Rough figures, taken from calculations and perturbed at random

baddeleyite (ZrO2), F(i)–H(i) pair
functional: approximate hybrid DFT (HSE06)
remark: F_i–H_i can rearrange into a lower defect; F_i can rearrange into a lower defect
E_bind (EF at the CBM, positive means attraction): -0.23 eV

diamond cubic Si in Fd-3m, Sn(Si)–Cu(i) pair
functional: approximate hybrid DFT (HSE06)
E_bind (Sn(Si)× + Cu(i)• -> (Sn(Si)-Cu(i))•, positive means attraction): 0.46 eV

4H-SiC, As(Si)–S(C) pair
functional: approximate hybrid DFT (HSE06)
E_bind (neutral defects, positive means attraction): 0.88 eV

alpha-Al2O3 in R-3c, Ca on Al's site next to Ca on Al's site
functional: approximate hybrid DFT (HSE06)
E_bind (Ca(Al)′ + Ca(Al)′ -> (Ca(Al)-Ca(Al))′′, positive means attraction): -0.37 eV

ZnO in P63mc, interstitial C (C(i)) diffusion, wurtzite, net charge +4
functional: approximate DFT (r2SCAN)
migration energy for two-dimensional diffusion in the (0 0 1) plane: 1.67 eV

zinc-blende InP in F-43m, C on P's site next to P on In's site
functional: approximate hybrid DFT (HSE06)
(+/0) level relative to the valence band maximum: 1.41 eV

HfZrO4 in Pc, C(O)–Ti(Hf) pair, an ordered alloy
functional: approximate hybrid DFT (HSE06)
E_bind (C(O)•• + Ti(Hf)× -> (C(O)-Ti(Hf))••, positive means attraction): 1.7 eV

cubic Y2O3 in Ia-3, F on O's site next to F on O's site
functional: approximate hybrid DFT (HSE06)
E_bind (F(O)• + F(O)• -> (F(O)-F(O))••, positive means attraction): -0.56 eV

monoclinic HfO2 in P21/c, Ca on Hf's site next to a vacancy of O
functional: approximate hybrid DFT (HSE06)
(−/2−) level's depth below the conduction band minimum: 0.89 eV

ZnSe in F-43m, interstitial Sb (Sb(i)) diffusion, zinc-blende, singly positive
functional: approximate hybrid DFT (HSE06)
Em (3D): 0.88 eV

Ru in P63/mmc, migration of the W(Ru)–V(Ru) pair, hcp
functional: approximate DFT (r2SCAN)
Em (3D): 2.35 eV

YF3 in Pnma, interstitial Br (Br(i)) diffusion, orthorhombic, singly positive
functional: approximate DFT (r2SCAN)
E_mig along [0 1 0]: 1.3 eV

ZnTe in F-43m, V(Te) center
functional: approximate hybrid DFT (HSE06)
remark: v_Te can rearrange into a lower defect
(2+/0) level relative to the valence band maximum: 1.26 eV

cubic Sc2O3 in Ia-3, Al(Sc)–F(O) pair
functional: approximate hybrid DFT (HSE06)
E_bind (Al(Sc)× + F(O)• -> (Al(Sc)-F(O))•, positive means attraction): 0.26 eV

NiSi2 in Fm-3m, Ag migration by the vacancy mechanism, fluorite-type, on Ni's site, paired with a vacancy of Ni
functional: approximate DFT (r2SCAN)
remark: In r2SCAN the search met a form with two or more host atoms on other elements' sites, 3.2 eV under the path's top
Em (3D): 3.72 eV

beta-Ga2O3 in C2/m, O(i) center
functional: approximate hybrid DFT (HSE06)
(+/0) level relative to the valence band maximum: 1.83 eV

InGaZnO4 in P2/m, Mg on Zn's site next to a vacancy of Ga, an ordered alloy
functional: approximate hybrid DFT (HSE06)
remark: the host may rearrange around Mg_Zn–v_Ga(0); the host may rearrange around v_Ga(0); v_Ga can rearrange into a lower defect
E_bind (EF at the VBM, positive means attraction): 0.07 eV

AlN in P63mc, interstitial Ni (Ni(i)) diffusion, wurtzite, net charge 0
functional: approximate DFT (r2SCAN)
migration energy for two-dimensional diffusion in the (0 0 1) plane: 1.19 eV

cubic BN, Be(B)–V(B) pair
functional: approximate hybrid DFT (HSE06)
remark: Be_B–v_B can rearrange into a lower defect
(0/−) level relative to the valence band maximum: 1.22 eV

alpha-BeO, V(Be)–H(i) pair
functional: approximate hybrid DFT (HSE06)
(0/−) level relative to the valence band maximum: 1.48 eV

α-quartz GeO2 in P3121, F on O's site next to N on O's site
functional: approximate hybrid DFT (HSE06)
remark: the host may rearrange around F_O–N_O(+3); F_O–N_O(+3) may not be converged; the host may rearrange around N_O(+2)
E_bind (F(O)• + N(O)•• -> (F(O)-N(O))•••, positive means attraction): -0.82 eV

hexagonal GaN, Zn(Ga)–V(Ga) pair
functional: approximate hybrid DFT (HSE06)
remark: Zn_Ga–v_Ga can rearrange into a lower defect
E_bind (EF at midgap, positive means attraction): -0.26 eV

2H-WSe2 in P63/mmc, P on Se's site next to P on Se's site
functional: approximate hybrid DFT (HSE06)
remark: P_Se–P_Se(0) has its parts in two layers
E_bind (P(Se)× + P(Se)× -> (P(Se)-P(Se))×, positive means attraction): -0.24 eV

α-quartz SiO2, Mg(Si)–F(i) pair
functional: approximate hybrid DFT (HSE06)
remark: Mg_Si–F_i(+1) can rearrange into a lower defect; the host may rearrange around Mg_Si–F_i(+1); Mg_Si–F_i(0) can rearrange into a lower defect; Mg_Si–F_i can rearrange into a lower defect
(+/0) level's depth below the conduction band minimum: 6.29 eV